# A fitted model's guesses for materials that may not exist (not first-principles results)

ML-r2SCAN+U run on CuMg₈Ir₇O₂₄ in No. 2 finished: largest atomic moment = 0.73 μB
ML-r2SCAN+rVV10 run on Ta(110)/CuAlO₂(01−12) interface (remark: this method failed a lab check) finished: work of adhesion (at most twice the metal's surface energy) = 2.26 J/m²